Compound  Symmetry  System  Theory  Remark  Result
Mg2TaPd9  #25  -  ML-r2SCAN  -  Drude plasma frequency 3.54 eV
Mn5S3Se2  #119  neutral Se monovacancy (VSe), Se-rich conditions  ML-r2SCAN  -  formation enthalpy 3.97 eV
Rb4Gd3SbTe8  #173  -  ML-r2SCAN+rVV10  -  m_e* 1.61 mₑ
β-Al0.5Ga1.5O3/β-Al0.75In0.25GaO3 on β-In0.25Ga1.75O3(010)  -  -  an ML model of a dielectric-dependent hybrid + SOC  this method failed a lab check  valence band offset E_v(β-Al0.5Ga1.5O3) − E_v(β-Al0.75In0.25GaO3) 0.07 eV
Ag2B2Te3S  #5  H at an interstitial site (H_i), under the most favorable growth conditions for the defect  ML-r2SCAN with HSE06 band edges  further charges may be stable  defect formation energy with E_F halfway between the VBM and CBM 1.21 eV
Mg2SiO4  #62  neutral O monovacancy (VO), O-rich conditions  ML-HSE06  -  formation enthalpy 6.26 eV
Mg2Si2AsP3  #5  Ti-on-Mg substitution (TiMg)  ML-r2SCAN with HSE06 band edges  further charges may be stable  trap level E_t − E_v (+1/0) 1.06 eV
Mg2GaSn2  #129  -  ML-r2SCAN  -  formation energy 0.00 eV atom⁻¹
RhGeGa2  #12  -  ML-r2SCAN  -  bulk elastic modulus 108 GPa
ML SnS2/PtTe  -  -  ML-r2SCAN+rVV10  -  unrelaxed work of separation W_sep 0.26 J m-2
Rb21BeAl7SnP16  #1  -  ML-r2SCAN+rVV10  -  effective hole mass 6.6 mₑ
junction between Ge0.5625Si0.4375 and Ge0.8125Si0.1875 (substrate: Ge0.9Sn0.1(001))  -  -  ML-HSE06 + SOC  this method failed a lab check  conduction band offset E_c(Si0.1875Ge0.8125) − E_c(Si0.4375Ge0.5625) 0.25 eV
GdSb(100)/CuAl(10-1)  -  -  ML-r2SCAN+rVV10  this method failed a lab check  separation work 1.52 J m-2
ZnSb2O6  #36  Th-on-Zn substitution (ThZn)  ML-HSE06  further charges may be stable  trap level E_t − E_v (+1/0) 2.83 eV
GaNb(PO4)2(SO4)  #9  -  ML-r2SCAN  -  effective hole mass 4.8 mₑ
YCrCoSi2  #129  -  ML-r2SCAN  -  bulk elastic modulus 124 GPa
NaSi2P3  Cc  (110) surface  ML-r2SCAN+rVV10  -  surface formation energy 0.76 J m-2
KSbTe  #35  (221) surface  ML-r2SCAN  -  electron work function 3.93 eV
Rh6Sn5Bi  #11  (11-1) surface  an ML model of the study of adsorption in HSE06+D4 (starting from r2SCAN's structures)  -  H adsorption energy (HSE06+D4) -0.61 eV
a-Y0.61Si0.39O0.73N0.65  -  -  ML-r2SCAN  a learned potential made the glass  static dielectric constant 16.2
Ba2NbO3N  #62  (210) surface, from the bulk band edges  ML-HSE06  -  E_vac − E_VBM 5.03 eV
Cs2KBAs2  C2/m  -  ML-r2SCAN+rVV10  -  m_e* 0.65 mₑ
YMg5Ni6  P2/m  -  ML-r2SCAN  -  Drude plasma frequency 4.19 eV
Eu2MoN3  #189  (11-20) surface  ML-r2SCAN  -  surface formation energy 1.10 J m-2